Neural-network predictions for known or invented materials (not simulated directly)

Task: estimate the ML-r²SCAN+rVV10 result for BaNd2S3 in P-3m1, #164.
Answer: free-carrier plasma frequency 3.91 eV

Task: estimate the ML-r²SCAN+rVV10 on a learned potential's paths result for palladium vacancy hopping in Pd3P2S8 in P-3m1, #164 (ion charge: 2, path: the easiest).
Answer: migration barrier 1.36 eV